Estimated by a model fitted to DFT

crystal; method; remark; result
Fm-3m ScS(100) on Pm-3m SrZrO3(100); estimated r2SCAN+rVV10; this method failed a lab check: work of separation; work of separation per unit area 1.02 J m⁻²
Fm-3m Cu(100) on Pnma PdSi(011); estimated r2SCAN+rVV10; -; work of separation per unit area 2.75 J m⁻²
tetrapalladium sulfide (110) grown on holmium monosulfide (100); estimated r2SCAN+rVV10; -; work of separation per unit area 2.51 J m⁻²
HfSiS (001) grown on nickel germanide (001); estimated r2SCAN+rVV10; -; work of separation per unit area 0.92 J m⁻²
AlB2-type yttrium disilicide (10-10) grown on hafnium triselenide (001); estimated r2SCAN+rVV10; this method failed a lab check: work of separation; work of separation per unit area 0.42 J m⁻²
LaCuO3 (11-20) grown on ZrW2 (110); estimated r2SCAN+rVV10; -; work of separation per unit area 5.68 J m⁻²
Co(0001) on IrSi(011) (MnP structure); estimated r2SCAN+rVV10; this method has passed no lab check, and failed one on pairs that react; interface separation energy 3.52 J m⁻²
Mo3Ge (100) grown on AlInP2 (001) [zincblende (100)]; estimated r2SCAN+rVV10; this method failed a lab check: work of separation; work of separation per unit area 2.52 J m⁻²
Sr2Nb5O9 (001) grown on tungsten carbide (11-20); estimated r2SCAN+rVV10; -; work of separation per unit area 2.04 J m⁻²
scandium diboride (10-11) grown on NdCd (110); estimated r2SCAN+rVV10; -; work of separation per unit area 2.24 J m⁻²
indium tantalate (010) grown on NaRhO2 (0001); estimated r2SCAN+rVV10; -; work of separation per unit area 1.12 J m⁻²
Ti2GaC (0001) grown on V3B4 (112); estimated r2SCAN+rVV10; -; work of separation per unit area 5.08 J m⁻²